Surrogate-model predictions for real and hypothetical materials

SnPt₂Ga₂ in Immm was studied in ML-DFT (r2SCAN), where its ε_2^inter(1.5 eV) equals 21.
Zn₂PtSrP in I4̄ was studied in ML-DFT (r2SCAN), where its ε_2^inter(1.5 eV) equals 9.
Within ML-DFT (r2SCAN), Al₂Au₄HfSc in P4/mmm is found to have an ε_2^inter(1.5 eV) of 28.
Within ML-DFT (r2SCAN), RhPtIr₂Ni₂La in Immm is found to have an ε_2^inter(1.5 eV) of 39.